Machine-learning estimates for materials that may not exist (not simulated directly):

Within ML-r2SCAN+rVV10, In2MgPuBr6 [Cm] is found to have a formation enthalpy of -1.38 eV per atom.
Within ML-r2SCAN+rVV10, the (21-30) facet of nickel arsenide [P6_3/mmc] is found to have a vacuum work function of 5.01 eV.